Surrogate-model predictions

## orthorhombic hafnium oxide (HfO$_{2}$) in #29, B$_{Hf}$–F$_{O}$ pair
surrogate HSE06 results
remark: shallow levels aren't counted
ε(+2/+1) − E$_{v}$: 0.68 eV